Approximate values from a learned model:

ML-r2SCAN+rVV10 with HSE06 band edges run on As2Se3 (P21/c), N_Se, at the allowed chemical potentials that minimize its formation energy (remark: further charges may be stable) finished: ΔHf (EF = E_VBM + Eg/2) = 2.4 eV